ML estimates for known or invented materials (not calculations)

Calculations on the (Mg_W + W_Mg) defect complex in WMg3N4 (space group Pmn21) (charge: 0) with ML-r2SCAN yield a formation energy of a pair of neighbouring anti-site defects of 5.0 eV.

Calculations on the (F_Mn + Mn_F) defect complex in MnFAu2 (space group P4/mmm) (charge: 0) with ML-r2SCAN yield a formation energy of a pair of neighbouring anti-site defects of 2.1 eV.